- Tl<sub>2</sub>O<sub>3</sub> (dithallium trioxide) (Ia-3, cubic), interstitial thallium (Tl<sub>i</sub>): ML-hybrid DFT (HSE06) (remark: further charges may be stable) trap level E<sub>t</sub> − E<sub>v</sub> (0/+) 0.72 eV
- Cs4Mg3H10 (Cmce), Ga on Mg's site: ML-hybrid DFT (HSE06) (remark: further charges may be stable) trap level E<sub>t</sub> − E<sub>v</sub> (0/+) 3.36 eV
- PtS<sub>2</sub> (platinum disulphide) (R-3m, rhombohedral), chlorine substitutional on sulfur (ClS): ML-r2SCAN+rVV10 with HSE06 band edges (remark: further charges may be stable) trap level E<sub>t</sub> − E<sub>v</sub> (0/+) 1.23 eV
- K<sub>2</sub>NpO<sub>6</sub>Sr<sub>2</sub> (C2/m, monoclinic), neptunium vacancy (VNp): ML-hybrid DFT (HSE06) (remark: further charges may be stable) trap level E<sub>t</sub> − E<sub>v</sub> (0/+) 1.57 eV